# A fitted model's guesses for materials that may not exist (not simulated directly)

With ML-r2SCAN meta-GGA, we obtain for an YCu2Ge2(101) slab (P4/nmm, tetragonal) a γ_surf of 1.26 J/m^2.
With ML-r2SCAN+rVV10, we obtain for the (101) surface of TlCaBr3 (Pnma) a γ_surf of 0.30 J/m^2.
With ML-r2SCAN+rVV10, we obtain for the (100) surface of Ca2ZnBiP (P21/m) a γ_surf of 0.61 J/m^2.
With ML-r2SCAN meta-GGA, we obtain for a Sc2Ho3Ge4(010) slab (P21/c, monoclinic) a γ_surf of 1.31 J/m^2.
With ML-r2SCAN+rVV10, we obtain for the (310) surface of Er6Mo5 (C2/m) a γ_surf of 1.51 J/m^2.
Calculations on a SrHo2S4(100) slab (Pnma, orthorhombic) with ML-r2SCAN+rVV10 yield a γ_surf of 0.82 J/m^2.
Calculations on an AcInTeO6(0001) slab (P-31c, trigonal) with ML-r2SCAN+rVV10 yield a γ_surf of 1.31 J/m^2.
Calculations on a K8Mg4Ge4PTe15(10-1) slab (Cm, monoclinic) with ML-r2SCAN meta-GGA yield a γ_surf of 0.19 J/m^2.
Calculations on the (31-1) surface of Y2Cr2C3 (C2/m) with ML-r2SCAN meta-GGA yield a γ_surf of 1.48 J/m^2.
With ML-r2SCAN meta-GGA, we obtain for the (100) surface of SrSb2Te4 (Pnma) a γ_surf of 0.23 J/m^2.
With ML-r2SCAN meta-GGA, we obtain for a SiRu2O6(110) slab (P42/mnm, tetragonal) a γ_surf of 1.33 J/m^2.
With ML-r2SCAN meta-GGA, we obtain for a WCo2Ir(100) slab (Ama2, orthorhombic) a γ_surf of 2.70 J/m^2.